I in Ag at 450 K; ML-r2SCAN; ΔG$_{seg}$ at grain boundaries: -0.7 eV
Ba$_8$PtSi$_2$O$_{14}$ [C2/m]; ML-r2SCAN (remark: without LO-TO splitting); top zone-centre optical mode: 916 1/cm